A fitted model's guesses (not first-principles results).

Calculations on C30H30LiNO6S (P1) with ML-r²SCAN+rVV10 yield an estimated band-gap energy of 3.12 eV.

With ML-r2SCAN meta-GGA, we obtain for Tl$_{2}$PbAcGa$_{3}$S$_{8}$ (C2/m) an estimated band-gap energy of 2.29 eV.